Surrogate-model predictions

We ran surrogate r2SCAN+rVV10 on the NbIr₃(100) (Pm3̄m)/neodymium oxychloride (001) (P4/nmm) interface (remark: this method failed a lab check: work of separation) and found that its ideal work of separation (W_sep) is 1.16 J m⁻². When the Ir₃Si(110) (I4/mcm)/iridium(111) (Fm3̄m) interface is calculated with surrogate r2SCAN+rVV10, the ideal work of separation (W_sep) is 5.15 J m⁻².